README: all listed values are machine-learned estimates of what the stated method would give and should not be cited as calculations or measurements. Some random noise has been added.

Method: ML-predicted r2SCAN; property: segregation energy (negative when the best interface site is more stable than a site inside the semiconductor); structure: N at a site normally held by Ge at the interface of Ge(001) with an overlayer of Ta (remark: an idealized interface); value: -4.7 eV.
If you need the association energy (positive if bound) for neutral defects for the Zr interstitial neighboring the W interstitial in CuAu-I ordered InGaAs₂ (ordered mixed crystal), ML-predicted HSE06 gives 1.2 eV.
Based on ML-predicted HSE06, the binding energy (positive if they attract) (between neutral defects) for the Ag_i–Ag_i pair in diamond cubic elemental silicon (Fd-3m) is estimated at about 0.8 eV.
The complex binding energy for neutral pair from neutral constituents (> 0 is attractive) obtained with ML-predicted HSE06 for a complex of Cr in an interstitial position and F in an interstitial position in zinc-blende Si0.5Ge0.5 (ordered alloy) is 0.40 eV.
Within the ML-predicted r2SCAN approximation, the bulk-to-interface segregation energy for an interface between Mo3Ge (A15) and Ge(001) containing interstitial N (remark: an idealized interface) takes the value -2.6 eV.
For the complex formed by Bi substituting for S and interstitial Mn (Bi(S)–Mn(i)) in 2H-MoS2 (#194), we find the ML-predicted HSE06 complex binding energy (positive means attraction) for neutral defects to be 1.0 eV.
For O at an interstitial site located at the Ge(110)/ZrZn boundary (remark: an idealized interface), the interfacial dopant segregation energy at the ML-predicted r2SCAN level of theory is about -3.55 eV.
When one Al atom in place of a host Ge atom where Co meets Ge(110) (remark: an idealized interface) is treated with ML-predicted r2SCAN, the segregation energy is -1.1 eV.
The entry for one S atom in an interstitial position at the plane of contact between Mg0.8Al0.2O1.1 and Si(001) (remark: an idealized interface; a learned potential made the glass) records the ML-predicted r2SCAN interface segregation energy (referenced to the dopant inside the semiconductor, negative if the best interface site attracts it) as -2.3 eV.
With exchange and correlation described by ML-predicted HSE06, the binding energy (positive if they attract) (between neutral defects) for the H_i-Ru_i complex in h-BN is 3.0 eV.
For the binding energy (positive if they attract) (between neutral defects) of bismuth on the germanium site adjacent to sulfur at an interstitial site (Bi(Ge)–S(i)) in zinc-blende Si0.5Ge0.5 (F-43m, ordered alloy phase), ML-predicted HSE06 yields 0.5 eV.
